Machine-learning estimates for possibly hypothetical materials (not first-principles results)

cubic Mn₃Co₈Si₅ [Pm-3m] / ML-DFT (r2SCAN) / plasma frequency ω_p: 3.80 eV
orthorhombic ZrRh [Pnma] / ML-DFT (r2SCAN) / plasma frequency ω_p: 3.21 eV
orthorhombic Sc₃V₂SiSnRh₇ [Pbam] / ML-DFT (r2SCAN) / plasma frequency ω_p: 2.39 eV
CaAg12 [I4/mmm] / ML-DFT (r2SCAN) / plasma frequency ω_p: 6.14 eV